Every entry in this file is a machine-learned estimate of what the listed functional would return, not a calculated or measured result. Some random noise has been added.

Result for the Al3Sc(111)/rutile-type MgF2(110) interface after the addition of 13.5 atoms/nm² of C (remark: this method failed a lab check: a work of adhesion's change between two substrates), surrogate r2SCAN+rVV10 level, interfacial work of separation (both surfaces relaxed, impurity retained by the one that binds it more strongly): 0.95 J/m².
As for LaScO3(100) (orthorhombic perovskite structure) coated with AgMg(110), with Cl at a coverage of 0.58 ML at the boundary (remark: this method failed a lab check: a work of adhesion's change between two substrates), the work of separation after relaxation with surrogate r2SCAN+rVV10 comes out at 0.66 J/m².
We report the surrogate r2SCAN interfacial work of separation for Ga(010) deposited over Al at an areal density of 13.1 nm^-2 on TiO2(110) (rutile structure) (remark: not checked against measurements) as 1.5 J/m².
We consider B-ended aluminium diboride-type VB2(0001) coated with Pb(111), with B at 3/4 monolayer coverage at the boundary (remark: not checked against measurements), for which the surrogate r2SCAN interfacial work of separation (both surfaces relaxed, impurity retained by the one that binds it more strongly) is 0.5 J/m².
Within the surrogate r2SCAN approximation, the relaxed separation energy per unit area for the Ce(001)/Zr-ended aluminium diboride-type ZrB2(0001) boundary decorated with N at a coverage of 1/2 ML (remark: not checked against measurements) takes the value 2.87 J/m2.
Surrogate r2SCAN relaxed interfacial work of separation for the interface between W(110) and Ta-ended tungsten carbide-type TaN(10-12) containing 0.83 ML of B (remark: not checked against measurements): 4.7 J/m2.
